Estimated by a model fitted to DFT

* 4H-SiC (P63mc, hexagonal), phosphorus–sulfur defect pair (P(C)–S(Si)): ML-estimated HSE06 hybrid DFT complex binding energy (neutral defects, positive if bound) 1.12 eV
* zinc-blende CdTe, carbon–sodium defect pair (C(Te)–Na(Cd)): surrogate HSE06 hybrid DFT complex binding energy (C(Te)[0] + Na(Cd)[-1] → (C(Te)-Na(Cd))[-1], positive if bound) 0.57 eV
* sinoite (Si2N2O), tin–vacancy defect pair (Sn(Si)–V(Si)): ML-HSE06 hybrid DFT complex binding energy (Sn(Si)[0] + V(Si)[+1] → (Sn(Si)-V(Si))[+1], positive if bound) 1.2 eV
* tetragonal SrTiO3 (I4/mcm), Be on Sr's site next to Mo on Ti's site: ML-HSE06 hybrid DFT complex binding energy (Fermi level at the host's own trapped hole's level, positive if bound) 0.11 eV
* wurtzite GaN, aluminum–hafnium defect pair (Al(Ga)–Hf(Ga)): ML-predicted HSE06 hybrid DFT complex binding energy (Fermi energy at the conduction band edge, positive if bound) 0.02 eV
* cubic Y2O3 (Ia-3), As on Y's site next to Zr on Y's site: ML-predicted HSE06 hybrid DFT complex binding energy (neutral defects, positive if bound) 1.29 eV
* InP (F-43m, cubic), Be(i) migration, zinc-blende, q=0: ML-r2SCAN meta-GGA migration barrier 0.98 eV
* AlAs (F-43m, cubic), Ge(i) migration, zinc-blende, q=0: surrogate r2SCAN meta-GGA migration barrier 0.94 eV
* zinc-blende GaSb (F-43m), Cu on Ga's site next to W on Ga's site: estimated HSE06 hybrid DFT (remark: shallow levels aren't counted) trap depth E_c − E_t (-1/0) 0.63 eV
* monoclinic HfO2, aluminum–phosphorus defect pair (Al(Hf)–P(O)): estimated HSE06 hybrid DFT (remark: shallow levels aren't counted) trap level E_t − E_v (+2/+4) 2.28 eV
* wurtzite ZnO (P63mc), Cd on Zn's site next to Y on Zn's site: ML-predicted HSE06 hybrid DFT complex binding energy (Fermi energy at mid-gap, positive if bound) 0.06 eV
* Sc2O3 (Ia-3, cubic), V(O)-mediated C(O) diffusion, bixbyite, q=-2: ML-predicted r2SCAN meta-GGA migration barrier 2.91 eV
* monoclinic ZrO2 (P21/c, monoclinic), cadmium–hydrogen defect pair (Cd(Zr)–H(i)): estimated HSE06 hybrid DFT complex binding energy (Cd(Zr)[-2] + H(i)[-1] → (Cd(Zr)-H(i))[-3], positive if bound) -0.15 eV
* CaF2 (Fm-3m), C on F's site next to interstitial Co: surrogate HSE06 hybrid DFT complex binding energy (neutral defects, positive if bound) 4.09 eV
* diamond cubic Si (Fd-3m), Sc on Si's site next to a vacancy of Si: ML-estimated HSE06 hybrid DFT complex binding energy (Fermi energy at mid-gap, positive if bound) 2.26 eV
* cubic BAs, yttrium–carbon defect pair (Y(B)–C(i)): ML-HSE06 hybrid DFT (remark: shallow levels aren't counted) trap depth E_c − E_t (0/+2) 1.58 eV
* 2H-AlN, chlorine–magnesium defect pair (Cl(N)–Mg(Al)): surrogate HSE06 hybrid DFT complex binding energy (Cl(N)[0] + Mg(Al)[-1] → (Cl(N)-Mg(Al))[-1], positive if bound) 0.54 eV
* ZrHfO4 (Pc, monoclinic), strontium–vacancy defect pair (Sr(Hf)–V(Hf)), ordered alloy phase: ML-estimated HSE06 hybrid DFT complex binding energy (Fermi energy at the conduction band edge, positive if bound) -0.71 eV
* C (Fd-3m, cubic), chromium–lithium defect pair (Cr(i)–Li(i)): ML-HSE06 hybrid DFT (remark: shallow levels aren't counted) trap level E_t − E_v (0/+1) 3.42 eV
* zinc-blende GaAs, carbon–beryllium defect pair (C(As)–Be(i)): ML-estimated HSE06 hybrid DFT complex binding energy (neutral defects, positive if bound) 1.82 eV
* ZnTe (F-43m, cubic), Ti(i) migration, zinc-blende, q=+3: ML-estimated r2SCAN meta-GGA migration barrier 1.45 eV
* zinc-blende SiGe (F-43m, cubic), oxygen–phosphorus defect pair (O(Si)–P(Ge)), ordered alloy phase: ML-predicted HSE06 hybrid DFT complex binding energy (O(Si)[-2] + P(Ge)[+1] → (O(Si)-P(Ge))[-1], positive if bound) 1.61 eV
* AlLaO3 (R-3c, rhombohedral), Cr(i) migration, rhombohedral, q=+2: ML-predicted r2SCAN meta-GGA migration barrier 1.58 eV
* beta-Ga2O3 (C2/m, monoclinic), silicon–sodium defect pair (Si(Ga)–Na(i)): surrogate HSE06 hybrid DFT complex binding energy (Si(Ga)[+1] + Na(i)[+1] → (Si(Ga)-Na(i))[+2], positive if bound) -0.39 eV